Rough figures, taken from calculations and perturbed at random.

Within approximate hybrid DFT (HSE06), the partition energy in GaAs relative to Ge for Li as an interstitial at the interface of GaAs on Ge(001) (1.55×10¹⁴ per cm²) comes to 0.2 eV.
The site-energy difference ΔE (In₀.₂₅Ga₀.₇₅N interior − GaN interior) that approximate DFT (r2SCAN) assigns to C in place of N at the interface of In0.25Ga0.75N on GaN(0001) (2.85×10¹⁴ per cm²) is -0.26 eV.
The entry for magnesium occupying Ge or Si lattice sites at the interface of Si₀.₅Ge₀.₅ on (001)-oriented silicon (areal density 1.69 × 10¹⁴ cm⁻²) (remark: the alloy is an ordered stand-in) records the approximate hybrid DFT (HSE06) partition energy in Si₀.₅Ge₀.₅ relative to Si as about -0.6 eV.
The site-energy difference ΔE (In₀.₂₅Ga₀.₇₅As interior − GaAs interior) that approximate hybrid DFT (HSE06) assigns to manganese substituted for gallium or indium at the interface between In₀.₂₅Ga₀.₇₅As and the GaAs(001) substrate (areal density 1.56 × 10¹⁴ cm⁻²) is about -0.24 eV.
